Estimated by a model fitted to DFT

| crystal | functional | remark | W_sep [J/m^2] |
|---|---|---|---|
| hexagonal WS2(0001) with a hexagonal ZrNi3(0001) overlayer | ML-r²SCAN+rVV10 | this method failed a lab check: work of separation | 1.72 |
| ζ-Fe2N-type Mo2C(101) with a Ga(010) overlayer | ML-r²SCAN+rVV10 | this method has passed no lab check, and failed one on pairs that react | 3.03 |
| trigonal CaMg2Sb2(0001) with a cubic Li2S(111) overlayer | ML-r²SCAN+rVV10 | - | 0.48 |
| rhombohedral BaSnF6(11-20) with a WC-type MoP(10-10) overlayer | ML-r²SCAN+rVV10 | this method failed a lab check: work of separation | 0.3 |
| P4/mmm TaRu(101) on C2/m NbSb2(001) | ML-r²SCAN+rVV10 | - | 3.56 |
| hexagonal Sc5Ge3(0001) with a rhombohedral PtTe(0001) overlayer | ML-r²SCAN+rVV10 | - | 1.83 |
| Pnma ZrPtGe(100) on Pnma Ir3Si4(100) | ML-r²SCAN+rVV10 | - | 4.25 |
| rhombohedral LaCuO3(11-20) with a trigonal TiSe2(0001) overlayer | ML-r²SCAN+rVV10 | - | 0.38 |
| Im-3m Fe(110) on I-42d CuInS2(101) | ML-r²SCAN+rVV10 | this method failed a lab check: work of separation | 2.06 |
| L12 VRh3(100) with a hexagonal ScB2(11-20) overlayer | ML-r²SCAN+rVV10 | - | 4.56 |
| tetragonal Hf2Si(101) with a cubic LaRh2(100) overlayer | ML-r²SCAN+rVV10 | - | 3.97 |
| tetragonal HgCdTe2(100) [zincblende (110)] with a cubic AuZn(110) overlayer | ML-r²SCAN+rVV10 | this method failed a lab check: work of separation | 1 |
| cubic LuMg(100) with a cubic Ca(100) overlayer | ML-r²SCAN+rVV10 | - | 1.28 |
| tetragonal NbP(101) with a marcasite-type NiSb2(101) overlayer | ML-r²SCAN+rVV10 | - | 1.79 |
| hexagonal CdS(10-10) with a tetragonal Ti5Si4(100) overlayer | ML-r²SCAN+rVV10 | this method failed a lab check: work of separation | 1.81 |
| cubic TbHg(110) with a bcc Mo(111) overlayer | ML-r²SCAN+rVV10 | - | 3.09 |
| cubic TmAu(111) with a C15 YNi2(111) overlayer | ML-r²SCAN+rVV10 | - | 3.26 |
| tetragonal FePt(001) with a MAX-phase Ti2AlN(10-10) overlayer | ML-r²SCAN+rVV10 | - | 2.96 |
| tetragonal Co2B(211) with a hexagonal PdTe(10-11) overlayer | ML-r²SCAN+rVV10 | - | 2.58 |
| Ruddlesden-Popper Ca3Ti2O7(100) with a tetragonal LiOH(001) overlayer | ML-r²SCAN+rVV10 | - | 0.78 |
| β-ZrMo2O8(001) with a fluorite-type PrH2(110) overlayer | ML-r²SCAN+rVV10 | this method failed a lab check: work of separation | 1.89 |
| fluorite-type RaF2(111) with an orthorhombic InS(100) overlayer | ML-r²SCAN+rVV10 | - | 0.89 |
| hexagonal NiSb(10-10) with a cubic TiC(100) overlayer | ML-r²SCAN+rVV10 | - | 0.97 |
| hexagonal LaZn5(10-10) with a body-centered tetragonal In(101) overlayer | ML-r²SCAN+rVV10 | - | 1.81 |
| molybdenum disilicide-type WSi2(001) with a Zr(0001) overlayer | ML-r²SCAN+rVV10 | this method has passed no lab check, and failed one on pairs that react | 4.28 |
| orthorhombic ZrGe2(010) with a cubic Ir3Ge7(110) overlayer | ML-r²SCAN+rVV10 | - | 2.41 |
| trigonal CaMg2Bi2(10-11) with a CsCl-type PrHg(110) overlayer | ML-r²SCAN+rVV10 | this method failed a lab check: work of separation | 1.06 |
| cubic RbCl(110) with an orthorhombic TiGe2(111) overlayer | ML-r²SCAN+rVV10 | this method failed a lab check: work of separation | 0.26 |
| cubic Cs2PbCl6(111) with a rhombohedral RbLaS2(0001) overlayer | ML-r²SCAN+rVV10 | - | 0.42 |
| rhombohedral BiFeO3(11-20) with an orthorhombic MoO3(100) overlayer | ML-r²SCAN+rVV10 | - | 0.81 |
| cubic Li2S(110) with an orthorhombic LaGaO3(001) overlayer | ML-r²SCAN+rVV10 | - | 1.52 |
| B-terminated aluminium diboride-type AlB2(0001) with an Os(0001) overlayer | ML-r²SCAN+rVV10 | this method has passed no lab check, and failed one on pairs that react | 3.97 |